| Crystal | Symmetry | Case | Method | Lattice thermal conductivity κL for 100 nm grains [W/mK] |
|---|---|---|---|---|
| CaCrF5 | P21/c | absolute temperature 300 K | ML-r²SCAN+U | 1.87 |
| TlAsS4 | P2/m | absolute temperature 300 K | ML-r²SCAN+rVV10 | 1.28 |
| Ca2WO5 | C2/c | at 300 K | ML-r2SCAN | 2.74 |
| Gd2AsN3 | Cmc21 | at 300 K | ML-r2SCAN | 3.98 |
| RaTi2O5 | Pnma | absolute temperature 300 K | ML-r2SCAN | 2.63 |
| Sn3P4 | P-43m | absolute temperature 300 K | ML-r2SCAN | 8.2 |
| Cs2RbPaO4 | P2/m | at 300 K | ML-r²SCAN+rVV10 | 1.63 |
| lisitsynite (KSi2BO6) | - | absolute temperature 300 K | ML-r2SCAN | 2.62 |
| NaSbF6 (sodium antimony hexafluoride) | R-3 | absolute temperature 300 K | ML-r2SCAN | 1.03 |
| Cu6SiWSe4S4 | P-1 | absolute temperature 300 K | ML-r2SCAN | 1.66 |
| CsKTe2O | P321 | at 300 K | ML-r2SCAN | 0.44 |
| RaTiZn3N4 | R3m | absolute temperature 300 K | ML-r2SCAN | 3.71 |